# Neural-network predictions for possibly hypothetical materials

[ML-r²SCAN] monoclinic CaGaF5 (space group C2/c): vibrational free energy at 100 K = 49.6 meV atom⁻¹
[ML-r²SCAN] triclinic Li2Mg2Hf4O11 (space group P-1): vibrational free energy at 100 K = 65.9 meV atom⁻¹